Values estimated by a neural network for real and hypothetical materials (not first-principles results):

crystal; symmetry; case; functional; remark; result
AgIn3As2Te2; P-4m2; interstitial H; an ML model of the study of a defect (r2SCAN+rVV10, against HSE06's band edges); further charges may be stable; mid-gap defect formation energy in the most favourable chemical-potential limit 1.41 eV
crystalline Nb3Re electrode on a-HfO2, with 2 O/nm² at the interface; -; -; ML-r2SCAN meta-GGA; "a learned potential made the glass; this method failed a lab check"; effective work function of the metal on the dielectric 3.90 eV
Sr2Mg3NiN4; No. 139; -; ML-r2SCAN meta-GGA; -; electron effective mass 3.1 m_0
Ba2Pt4SnSb3; P-4m2; (100) surface; ML-r2SCAN meta-GGA; -; surface energy 0.66 J/m²
AgCoO2; No. 194; (10-11) facet, from the bulk band edges; ML-r2SCAN+U; -; ionization energy 5.03 eV
Ba8Ga5Mo2IrN5; No. 166; -; ML-r2SCAN meta-GGA; -; bulk modulus B_0 45.8 GPa
Zn2Si2SbAs3; No. 5; lithium-for-zinc substitution (LiZn); ML-r2SCAN with HSE06 band edges; further charges may be stable; E(0/-1) - E_VBM 0.02 eV
BaCaO2; No. 62; gallium-for-calcium substitution (GaCa); ML-HSE06 hybrid DFT; further charges may be stable; E(0/-1) - E_VBM 3.61 eV